crystal & space group & theory & result \\
\hline
NiPtF6 & R-3 & ML-r²SCAN+U & hole mass 5.9 m_e \\
Na3Ga3P2C4O17 & P-1 & ML-r2SCAN meta-GGA & hole mass 11.2 m_e \\
SiAs2 & Pnma & ML-r2SCAN meta-GGA & hole mass 0.57 m_e \\
K2IF & P4/nmm & ML-r²SCAN+rVV10 & hole mass 2.84 m_e \\
PbNb2O6 & P2_1/m & ML-r²SCAN+rVV10 & hole mass 1.85 m_e \\
K2GeTe3 & C2/m & ML-r²SCAN+rVV10 & hole mass 1.09 m_e \\
NiCa2(AsO4)2 & P-1 & ML-r2SCAN meta-GGA & hole mass 11.6 m_e \\
MgMn18Nb4VHg3O51 & I-42m & ML-r²SCAN+U & hole mass 8.6 m_e \\
Cu2C4N2H4SI2 & P-1 & ML-r²SCAN+rVV10 & hole mass 2.91 m_e \\
Rb4GaOsO6 & C2 & ML-r2SCAN meta-GGA & hole mass 15.5 m_e \\
Li21Hf3N11 & Pmn2_1 & ML-r2SCAN meta-GGA & hole mass 3.22 m_e \\
ordered CaHf0.125Ti1.875O5 & Cm & ML-r2SCAN meta-GGA & hole mass 5.7 m_e \\
Gd7Ta3O18 & P-1 & ML-r2SCAN meta-GGA & hole mass 7.7 m_e \\
Ra2BiCu2CoO7 & Pmmm & ML-r²SCAN+U & hole mass 0.80 m_e \\
YBiFe6(AlO3)8 & P2 & ML-r²SCAN+U & hole mass 4.3 m_e \\
Cs3AcBi2O6 & P-3m1 & ML-r²SCAN+rVV10 & hole mass 2.25 m_e \\
Zr2SeSF4 & P1 & ML-r²SCAN+rVV10 & hole mass 1.29 m_e \\
Cs2KLuI6 & P1 & ML-r²SCAN+rVV10 & hole mass 2.94 m_e \\
Tl2SrPbCl6 & R-3 & ML-r²SCAN+rVV10 & hole mass 1.96 m_e \\
CsNiAsO4 & R-3 & ML-r²SCAN+U & hole mass 13.5 m_e \\
Li2GeTeS4 & Pnma & ML-r2SCAN meta-GGA & hole mass 1.34 m_e \\
Rb2Ca4Sm2C4Cl6O13 & P-1 & ML-r2SCAN meta-GGA & hole mass 13.5 m_e \\
K2Ca(MoO4)2·H2O & P2_1/m & ML-r2SCAN meta-GGA & hole mass 15.3 m_e \\
BiPbIO6 & Cc & ML-r²SCAN+U & hole mass 2.60 m_e \\
Mn2SBr2 & P-3m1 & ML-r²SCAN+rVV10 & hole mass 1.36 m_e \\
Rb2NaLiSe2 & Ibam & ML-r²SCAN+rVV10 & hole mass 2.02 m_e \\
MgCr3(SO4)6 & R3 & ML-r²SCAN+U & hole mass 13.4 m_e \\
Li2NiSiO4 & Pc & ML-r²SCAN+U & hole mass 10.6 m_e \\
BaNa3PaTeSe8 & C2/m & ML-r²SCAN+rVV10 & hole mass 1.37 m_e \\
Ba7Zr(GaO3)6 & R-3 & ML-r2SCAN meta-GGA & hole mass 14.1 m_e \\
Al2TlBiO6 & P2_1 & ML-r2SCAN meta-GGA & hole mass 2.89 m_e \\
Sc2Tl3Bi9S21 & R3m & ML-HSE06 with spin-orbit coupling where it matters, averaged at 300 K, over all directions & mean hole mass in HSE06 1.17 mₑ \\